Estimates from a network trained on simulations for known or invented materials:

1. film of crystalline Re3TiN4 on a-HfO2: ML-r²SCAN (remark: a learned potential made the glass; this method failed a lab check) gate electrode EWF 4.49 eV
2. film of Ca3Nb on a-ZrO2: ML-r²SCAN (remark: a learned potential made the glass; this method failed a lab check) gate electrode EWF 3.54 eV
3. film of PbRe on a-ZrO2: ML-r²SCAN (remark: a learned potential made the glass; this method failed a lab check) gate electrode EWF 4.19 eV
4. film of crystalline TiN on a-HfSiO4: ML-r²SCAN (remark: a learned potential made the glass; this method failed a lab check) gate electrode EWF 3.93 eV
5. film of MoTa on a-HfO2: ML-r²SCAN (remark: a learned potential made the glass; this method failed a lab check) gate electrode EWF 3.80 eV
6. crystalline Ta3NbC4 on amorphous ZrO2: ML-r²SCAN (remark: a learned potential made the glass; this method failed a lab check) gate electrode EWF 3.91 eV
7. film of AlY on a-HfO2, with 4.5 O/nm² at the interface: ML-r²SCAN (remark: a learned potential made the glass; this method failed a lab check) gate electrode EWF 3.37 eV
8. film of largely disordered Al3Ca on a-HfO2: ML-r²SCAN (remark: a learned potential made the glass; this method failed a lab check) gate electrode EWF 3.34 eV
9. crystalline HfZrN2 on amorphous ZrO2 with 4.5 O/nm² between them: ML-r²SCAN (remark: a learned potential made the glass; this method failed a lab check) gate electrode EWF 3.79 eV
10. film of crystalline PbC on a-HfO2: ML-r²SCAN (remark: a learned potential made the glass; this method failed a lab check) gate electrode EWF 4.16 eV
11. Ta3Tc on amorphous HfO2: ML-r²SCAN (remark: a learned potential made the glass; this method failed a lab check) gate electrode EWF 3.78 eV
12. film of crystalline IrRu on a-HfO2, with 7 O/nm² at the interface: ML-r²SCAN (remark: a learned potential made the glass; this method failed a lab check) gate electrode EWF 5.85 eV
13. FeTi on amorphous Al2O3: ML-r²SCAN (remark: a learned potential made the glass; this method failed a lab check) gate electrode EWF 3.67 eV
14. film of Mo3Cr on a-HfSiO4, with 2 O/nm² at the interface: ML-r²SCAN (remark: a learned potential made the glass; this method failed a lab check) gate electrode EWF 4.28 eV
15. film of Ti3Zr on a-ZrO2: ML-r²SCAN (remark: a learned potential made the glass; this method failed a lab check) gate electrode EWF 3.72 eV
16. film of crystalline Ta3ZrC4 on a-Al2O3, with 4.5 O/nm² at the interface: ML-r²SCAN (remark: a learned potential made the glass; this method failed a lab check) gate electrode EWF 4.00 eV